formula	symmetry	theory	remark	highest zone-center phonon frequency [cm-1]
VZn10	Fd-3m	ML-r2SCAN	without LO-TO splitting	276
Ta2W2O11	R-3m	ML-r2SCAN+D4	without LO-TO splitting	1080